Estimated by a model fitted to DFT

Calculations on gallium germanium telluride (0001) [R-3m] covered by vanadium dihydride (111) [Fm-3m] with estimated r2SCAN+rVV10 (remark: this method failed a lab check: work of separation) yield a work of interfacial separation of 0.37 J/m^2.

With estimated r2SCAN+rVV10, we obtain for SrAgP(10-10) [P63/mmc] covered by tin(100) [I41/amd] (remark: this method failed a lab check: work of separation) a work of interfacial separation of 0.9 J/m^2.